Estimated by a model fitted to DFT

* hafnium zirconate (Pc, no. 7), Fe–Na complex (Fe_Zr–Na_Hf), an ordered alloy: ML-predicted HSE06 (remark: shallow levels aren't counted) transition level above valence band (-2/-4) 1.89 eV
* α-aluminum(III) oxide, Y–Zr complex (Y_Al–Zr_Al): ML-predicted HSE06 (remark: shallow levels aren't counted) transition level above valence band (-1/-2) 7.88 eV